Approximate values from a learned model for materials that may not exist.

[ML-r2SCAN+rVV10, quasi-harmonic to first order] Ca₃In₁₀Ge₂Se₂₂ [Fddd]: r²SCAN orientation-averaged coefficient of linear thermal expansion at 300 K = 11.7 10⁻⁶/K
[ML-r2SCAN+rVV10] ordered AlP₀.₇₅As₀.₂₅ [P4̄3m]: average linear thermal expansion coefficient at 300 K = 3.5 10⁻⁶/K
[ML-r2SCAN+rVV10] ordered In₀.₅Ga₀.₅Se [P2/m]: average linear thermal expansion coefficient at 300 K = 10.4 10⁻⁶/K
[ML-r2SCAN, quasi-harmonic to first order] Sb₂RhCuAl₄Ge₂ [P4/nmm]: r²SCAN orientation-averaged coefficient of linear thermal expansion at 300 K = 10.9 10⁻⁶/K
[ML-r²SCAN] La₂Cu [I4/mmm]: average linear thermal expansion coefficient at 300 K = 12.7 10⁻⁶/K
[ML-r2SCAN, quasi-harmonic to first order] ScCo3 [P63/mmc]: r²SCAN orientation-averaged coefficient of linear thermal expansion at 300 K = 12.2 10⁻⁶/K
[ML-r2SCAN, quasi-harmonic to first order] MgBeS₂ [I4̄2d]: r²SCAN orientation-averaged coefficient of linear thermal expansion at 300 K = 6.4 10⁻⁶/K
[ML-r2SCAN, quasi-harmonic to first order] GaSbO₄ (gallium antimonate) [I4₁md]: r²SCAN orientation-averaged coefficient of linear thermal expansion at 300 K = 4.9 10⁻⁶/K
[ML-r2SCAN, quasi-harmonic to first order] NiPt₂ [Fm3̄m]: r²SCAN orientation-averaged coefficient of linear thermal expansion at 300 K = 10.7 10⁻⁶/K
[ML-r²SCAN] BeCdGe₂P₄ [P4₂22]: average linear thermal expansion coefficient at 300 K = 6.0 10⁻⁶/K
[ML-r2SCAN, quasi-harmonic to first order] Ti₂Ga₂AsPO₁₂ [P2₁/c]: r²SCAN orientation-averaged coefficient of linear thermal expansion at 300 K = 5.1 10⁻⁶/K
[ML-r2SCAN, quasi-harmonic to first order] Ti2V4GaFe2Se15 [Cmmm]: r²SCAN orientation-averaged coefficient of linear thermal expansion at 300 K = 12.4 10⁻⁶/K
[ML-r²SCAN] Ba₂CO₄ [P2₁/c]: average linear thermal expansion coefficient at 300 K = 16.4 10⁻⁶/K
[ML-r²SCAN] Al₃B₄ [Immm]: average linear thermal expansion coefficient at 300 K = 9.6 10⁻⁶/K
[ML-r2SCAN, quasi-harmonic to first order] CsLiScAgBr6 [P-1]: r²SCAN orientation-averaged coefficient of linear thermal expansion at 300 K = 32.2 10⁻⁶/K
[ML-r2SCAN, quasi-harmonic to first order] C₁₂H₁₂N₄ [P2₁/c]: r²SCAN orientation-averaged coefficient of linear thermal expansion at 300 K = 24.5 10⁻⁶/K
[ML-r2SCAN, quasi-harmonic to first order] Li₁₈Ag₁₂Hg₅O₂₀ [Pnnm]: r²SCAN orientation-averaged coefficient of linear thermal expansion at 300 K = 14.8 10⁻⁶/K
[ML-r2SCAN, quasi-harmonic to first order] HfZr₃ScWC₄ [Cmmm]: r²SCAN orientation-averaged coefficient of linear thermal expansion at 300 K = 5.4 10⁻⁶/K
[ML-r2SCAN+rVV10, quasi-harmonic to first order] Tl₃GaSbP₁₁ [P2₁2₁2]: r²SCAN orientation-averaged coefficient of linear thermal expansion at 300 K = 14.0 10⁻⁶/K
[ML-r²SCAN] CuRh2 [I4/mcm]: average linear thermal expansion coefficient at 300 K = 11.0 10⁻⁶/K
[ML-r2SCAN, quasi-harmonic to first order] AcHfScN3 [I4/mmm]: r²SCAN orientation-averaged coefficient of linear thermal expansion at 300 K = 7.4 10⁻⁶/K
[ML-r2SCAN, quasi-harmonic to first order] Ta₃Ti₂FeNi₃Pt₃ [Amm2]: r²SCAN orientation-averaged coefficient of linear thermal expansion at 300 K = 8.1 10⁻⁶/K
[ML-r2SCAN, quasi-harmonic to first order] Sc₃MnS₂NO [P3̄]: r²SCAN orientation-averaged coefficient of linear thermal expansion at 300 K = 10.8 10⁻⁶/K
[ML-r2SCAN, quasi-harmonic to first order] FeCo₂Ag [R3̄m]: r²SCAN orientation-averaged coefficient of linear thermal expansion at 300 K = 13.8 10⁻⁶/K
[ML-r2SCAN, quasi-harmonic to first order] Ta7SnB7 [I4/m]: r²SCAN orientation-averaged coefficient of linear thermal expansion at 300 K = 5.6 10⁻⁶/K
[ML-r²SCAN] Bi₂Zr₃O₉ [P6₃/m]: average linear thermal expansion coefficient at 300 K = 4.1 10⁻⁶/K
[ML-r2SCAN, quasi-harmonic to first order] BaMgO₂ [R3̄m]: r²SCAN orientation-averaged coefficient of linear thermal expansion at 300 K = 16.4 10⁻⁶/K
[ML-r2SCAN, quasi-harmonic to first order] Ta₅Sb₄ [I4/m]: r²SCAN orientation-averaged coefficient of linear thermal expansion at 300 K = 8.3 10⁻⁶/K
[ML-r²SCAN] Sr₁₁Cu₁₄Sn₇TeSe₃₁ [I4̄2m]: average linear thermal expansion coefficient at 300 K = 14.1 10⁻⁶/K
[ML-r2SCAN, quasi-harmonic to first order] GdTaO₄ (gadolinium orthotantalate) [C2/c]: r²SCAN orientation-averaged coefficient of linear thermal expansion at 300 K = 8.9 10⁻⁶/K
[ML-r²SCAN] Li₂BeZnAs₂ [Pbcn]: average linear thermal expansion coefficient at 300 K = 18.9 10⁻⁶/K
[ML-r²SCAN] TiNb7Ge8As8 [P4mm]: average linear thermal expansion coefficient at 300 K = 9.2 10⁻⁶/K